Output of a DFT surrogate (not simulated directly).

We ran ML-r2SCAN+rVV10 on the (310) surface of Co3Al2Zn (C2/m) and found that its workfunction is 4.75 eV.